Properties predicted by machine learning for real and hypothetical materials:

| Formula | Symmetry | Theory | Result |
|---|---|---|---|
| K₃NpO₆Sr₂ | C2/m | ML-r2SCAN | hole mass 27.1 m_e |
| BiFO₆P₂ | P2₁/c | ML-r2SCAN+rVV10 | hole mass 3.09 m_e |
| CdCl₆Sn₂ | C2/m | ML-r2SCAN+rVV10 | hole mass 1.69 m_e |
| W2MoTe6 | P-6m2 | ML-r2SCAN+rVV10 | hole mass 1.01 m_e |
| NbRb₃S₄ | I4̄3m | ML-r2SCAN+rVV10 | hole mass 2.27 m_e |
| Sr5Mn3O12F | P63/m | ML-r2SCAN+U | hole mass 13.5 m_e |
| rhodium orthophosphate (RhPO₄) | Cmcm | ML-r2SCAN | hole mass 2.56 m_e |
| AuF₆Pd | P1̄ | ML-r2SCAN | hole mass 4.0 m_e |
| Ge₂₄N₃₉P₅Zn₂ | Pcca | ML-r2SCAN, without spin-orbit coupling, averaged at 300 K, over all directions | mean hole mass 1.99 mₑ |
| Na2SrBr4 | R3 | ML-r2SCAN+rVV10 | hole mass 4.2 m_e |
| K₂MgSe₄Sn | I4̄2m | ML-r2SCAN+rVV10 | hole mass 1.22 m_e |
| Cs₆O₆U | R3̄ | ML-r2SCAN+rVV10 | hole mass 3.9 m_e |